Output of a DFT surrogate for known or invented materials (not first-principles results):

Calculations on Y2MnAgC in P4/mmm with ML-r2SCAN yield a lowest-energy plasmon of 12.5 eV. Calculations on Ta2RuGa2Al3 in P-4m2 with ML-r2SCAN yield a lowest-energy plasmon of 19.0 eV. Calculations on Sc2Ti12Ga3FeB24 in C2/m with ML-r2SCAN yield a lowest-energy plasmon of 21.0 eV. Calculations on LaRuIn3 in I4mm with ML-r2SCAN yield a lowest-energy plasmon of 12.0 eV. Calculations on Zn3TiRh4 in R-3m with ML-r2SCAN yield a lowest-energy plasmon of 14.8 eV. Calculations on Pd3Pt4As4 in Immm with ML-r2SCAN yield a lowest-energy plasmon of 17.8 eV. Calculations on LaIrInGa4 in P4/mmm with ML-r2SCAN yield a lowest-energy plasmon of 13.7 eV. Calculations on TiPd2 in Pnma with ML-r2SCAN yield a lowest-energy plasmon of 10.0 eV. Calculations on Ga8Cu4Ge3P9 in P-43m with ML-r2SCAN yield a lowest-energy plasmon of 17.3 eV. Calculations on LiAg3B2Pt3Rh in Fddd with ML-r2SCAN yield a lowest-energy plasmon of 16.7 eV. With ML-r2SCAN, we obtain for Y2AsIr4Si3 in P-4m2 a lowest-energy plasmon of 20.5 eV. With ML-r2SCAN, we obtain for Ca4AuAl3 in Pmm2 a lowest-energy plasmon of 11.1 eV. Calculations on Al4Co5Cu2Ni7 in C2/m with ML-r2SCAN yield a lowest-energy plasmon of 16.3 eV. Calculations on VAl2 in I4/mmm with ML-r2SCAN yield a lowest-energy plasmon of 17.6 eV. Calculations on Ca4YBi8Pd6Rh in I-4m2 with ML-r²SCAN+rVV10 yield a lowest-energy plasmon of 12.4 eV. With ML-r2SCAN, we obtain for Mg8Ga3Zn2 in Cmmm a lowest-energy plasmon of 12.0 eV. With ML-r2SCAN, we obtain for TaMg2Pt in P4/mmm a lowest-energy plasmon of 15.5 eV. With ML-r2SCAN, we obtain for Ba2Pd4Zn3In in P-4m2 a lowest-energy plasmon of 9.8 eV. Calculations on Zr4VZn3 in P4/mmm with ML-r2SCAN yield a lowest-energy plasmon of 15.5 eV. Calculations on Ta8Al2Co5Cu5 in I4 with ML-r2SCAN yield a lowest-energy plasmon of 19.3 eV. With ML-r2SCAN, we obtain for Mn2Rh9Zn in P4/mmm a lowest-energy plasmon of 11.5 eV. Calculations on MnPd5Ge in P4/mmm with ML-r2SCAN yield a lowest-energy plasmon of 12.8 eV. With ML-r2SCAN, we obtain for Ba3InGaGe2 in Imm2 a lowest-energy plasmon of 9.9 eV. With ML-r2SCAN, we obtain for Ca10MnGaPt8 in P4/mmm a lowest-energy plasmon of 11.0 eV.